Estimates, from a fitted model

# ML-estimated melting point [K]; ML-estimated Debye temperature [K]; ML-estimated volume per atom V₀ [Å³]; ML-estimated Young's modulus E [gigapascals]; ML-estimated enthalpy of formation [eV per atom]
Au$_{2}$Mg, 1314, 190, 17.2, 75, -0.43
F2 [P63/mmc], 76.5, 160, 15.1, 8.7, -0.22
O$_{8}$Rh$_{3}$, 1056, 460, 10.8, 175, -0.60
tetragonal Ge$_{7}$Ir$_{5}$ [I4mm], 1478, 250, 16.0, 177, -0.32
Cl$_{2}$STi, 691, 230, 23, 33.6, -1.64
Fe3Zn, 1445, 380, 12.5, 150, -0.01
PtRb, 1045, 130, 33, 30.0, -0.11
Cl$_{12}$Ga$_{3}$Ho, 470, 150, 29, 14.8, -1.69
orthorhombic Cd$_{3}$Co$_{2}$Eu [Cmcm], 1029, 220, 20, 79, -0.13
Ba$_{4}$Ga$_{7}$O$_{19}$Sm$_{3}$, 1846, 410, 14.2, 145, -2.88
F$_{5}$Zn$_{2}$, 878, 370, 11.9, 72, -2.37
Cr$_{2}$Rh$_{3}$Se$_{2}$, 1371, 280, 15.5, 145, -0.42
Al$_{2}$Sb, 885, 260, 22, 60, -0.06
lutetium gallium garnet (Lu$_{3}$Ga$_{5}$O$_{12}$), 2114, 510, 11.4, 234, -2.91
barium gallate (BaGa$_{2}$O$_{4}$), 1849, 360, 15.5, 97, -2.59
BiBr$_{9}$Hg$_{3}$, 550, 100, 33, 17.1, -0.63
I5K2La, 818, 120, 42, 17.6, -1.71
Cl$_{2}$Mg$_{3}$S$_{2}$, 1312, 390, 20, 68, -1.91
CdMnMoO$_{6}$, 1307, 390, 12.1, 117, -1.82
indium titanate (In$_{2}$TiO$_{5}$), 1969, 480, 12.2, 196, -2.42
Na2Se2S7, 476, 200, 25, 21.0, -0.40
B$_{20}$K$_{3}$, 2041, 870, 10.6, 239, -0.15
La3In2Ag6Ir6, 1480, 200, 19.6, 115, -0.29
BaLi$_{2}$, 573, 160, 35, 11.4, -0.05